Rough figures, taken from calculations and perturbed at random

approximate HSE predicts that a Ge–B defect pair (Ge_Al–B_Al) in 2H-AlN has a pairing energy (energy released on pairing) for neutral pair from neutral constituents of 0.41 eV.